Properties predicted by machine learning for real and hypothetical materials (not simulated directly):

crystal	space group	case	theory	ionization energy [eV]
triclinic C4H10CaN2O5	P-1	(001) face, from the bulk band edges	ML-DFT (r2SCAN)	6.41
rhombohedral Al3CoO6	R32	(10-10) face, from the bulk band edges	ML-DFT (r2SCAN)	7.02
rhombohedral Fe-I boracite (Fe3B7O13I)	-	(01-12) face, from the bulk band edges	ML-r2SCAN+U	6.16
monoclinic Hg5FrCl11	C2/m	(001) face, from the bulk band edges	ML-r2SCAN+rVV10	7.09
cubic potassium nickel trifluoride	Pm-3m	(111) face, from the bulk band edges	ML-r2SCAN+U	7.07
orthorhombic Ge2SeO	Pmc21	(110) face, from the bulk band edges	ML-hybrid DFT (HSE06)	5.37
monoclinic AlBeSiAs3	C2	(100) face, from the bulk band edges	ML-r2SCAN+rVV10	5.44
orthorhombic Sr2PN3	Cmc21	(100) face, from the bulk band edges	ML-hybrid DFT (HSE06)	2.41
monoclinic PdBr2O6	P21/c	(100) face, from the bulk band edges	ML-hybrid DFT (HSE06)	8.72
CaAgSF	P4/nmm	(102) surface, from the bulk band edges	ML-DFT (r2SCAN)	4.78
orthorhombic ZrZnCa2S5	Cmc21	(310) face, from the bulk band edges	ML-hybrid DFT (HSE06)	6.35
monoclinic FeYSbS3	P21/c	(100) face, from the bulk band edges	ML-hybrid DFT (HSE06)	5.37
monoclinic FeCaSe2O8	P21/c	(001) face, from the bulk band edges	ML-hybrid DFT (HSE06)	7.05
PbTc3O7	P21/m	(100) surface, from the bulk band edges	ML-hybrid DFT (HSE06)	4.87
orthorhombic W2VCrO8	Cmmm	(101) face, from the bulk band edges	ML-hybrid DFT (HSE06)	5.70
monoclinic MgFe3P4O14	P21/c	(011) face, from the bulk band edges	ML-hybrid DFT (HSE06)	6.35
orthorhombic Ta3CuO8	Ibam	(100) face, from the bulk band edges	ML-hybrid DFT (HSE06)	6.61
triclinic C28H30N4NiO8	P-1	(010) face, from the bulk band edges	ML-r2SCAN+rVV10	4.95
tetragonal Hf2BiLaO7	P43	(110) face, from the bulk band edges	ML-hybrid DFT (HSE06)	6.49
monoclinic V2OF8	P2/c	(10-1) face, from the bulk band edges	ML-r2SCAN+rVV10	10.28
tetragonal Ag4In6Cs4Te12PSe3	P-4	(111) face, from the bulk band edges	ML-hybrid DFT (HSE06)	5.05
tetragonal InAlNa4Ge2S8	I41/acd	(110) face, from the bulk band edges	ML-hybrid DFT (HSE06)	5.01
trigonal Ag2In8Na7F33	P31	(10-10) face, from the bulk band edges	ML-hybrid DFT (HSE06)	7.47
Na4SnTe4	P-421c	(101) surface, from the bulk band edges	ML-hybrid DFT (HSE06)	4.83